Within ML-r2SCAN meta-GGA, the (201) surface of Y4Sb3Te in Cmmm is found to have a scalar surface stress ½ Tr f (positive if tensile) of 1.21 N/m.
Within ML-r2SCAN meta-GGA, OsHf$_5$Ge$_3$ in No. 193 is found to have a figure of merit ρλ along the optimal transport axis of 11.2 ×10⁻¹⁶ Ω m².
Within ML-r2SCAN shifted to the HSE06 gap, NdLiO$_2$ in No. 141 is found to have a threshold energy for direct absorption of 10 per micrometer of 6.06 eV.
Within ML-r2SCAN meta-GGA, Ti$_4$HoRb$_2$CsO$_{11}$ in No. 113 is found to have an E$_{CB2}$ − E$_{CB1}$ of 0.07 eV.
Within ML-r2SCAN+rVV10 shifted to the HSE06 gap, BiNa$_2$KI$_6$ in No. 5 is found to have a threshold energy for direct absorption of 10 per micrometer of 3.65 eV.
Within ML-r2SCAN meta-GGA, Pr2Zn2Cd in P4/mbm is found to have an imaginary dielectric function ε$_2$ (interband only) at 5 eV of 6.42.
MnTaO$_4$ in No. 13 was studied in ML-r2SCAN+U shifted to the HSE06 gap, where its linear absorption coefficient (direct transitions, 589 nm) equals 0.0 per μm.
Within ML-r2SCAN meta-GGA, Fe$_{12}$Ga$_7$TlSr$_4$ in No. 65 is found to have a localized surface plasmon resonance quality factor −ε$_1$/ε$_2$ at 633 nm of 0.17.